These calculated values have been blurred a little, so none is exact

{"formula": "zincite (zinc monoxide)", "case": "complex formed by copper substituting for zinc and lithium at an interstitial site (Cu_Zn–Liᵢ)", "xc": "approximate HSE06", "complex binding energy for Fermi energy at the valence band edge (positive means attraction) [eV]": -0.19}